Machine-learning estimates, not calculations

ML-predicted HSE run on A-type La2O3, substitutional zinc impurity at the lanthanum site neighboring a substitutional calcium impurity at the lanthanum site (remark: shallow levels aren't counted) finished: transition level (-2/-4) above E_v = 4.93 eV
ML-HSE run on wurtzite GaN, interstitial fluorine atom neighboring a substitutional carbon impurity at the gallium site (remark: shallow levels aren't counted) finished: donor level (+1/0) above E_v = 0.93 eV
ML-predicted HSE run on monoclinic HfO2 (P21/c), Cu on Hf's site next to N on O's site (remark: shallow levels aren't counted) finished: transition level (0/-2) above E_v = 2.57 eV
surrogate HSE run on monoclinic ZrO2 (P21/c), substitutional phosphorus impurity at the zirconium site neighboring a substitutional carbon impurity at the zirconium site (remark: shallow levels aren't counted) finished: triple donor level (+3/+2) above E_v = 0.38 eV
estimated HSE run on bixbyite Y2O3, substitutional zirconium impurity at the yttrium site neighboring a substitutional titanium impurity at the yttrium site (remark: shallow levels aren't counted) finished: donor level (+1/0) above E_v = 4.7 eV
surrogate HSE run on C (Fd-3m), carbon self-interstitial neighboring cadmium at a substitutional site (remark: shallow levels aren't counted) finished: donor level (+1/0) above E_v = 2 eV
estimated HSE run on CuAu-I ordered In0.5Ga0.5As (P-4m2), indium divacancy, ordered mixed crystal (remark: shallow levels aren't counted) finished: acceptor level (0/-1) above E_v = 0.24 eV
estimated HSE run on 4H-SiC (P63mc), substitutional platinum impurity at the silicon site neighboring a substitutional chlorine impurity at the carbon site (remark: shallow levels aren't counted) finished: acceptor level (0/-1) above E_v = 2.33 eV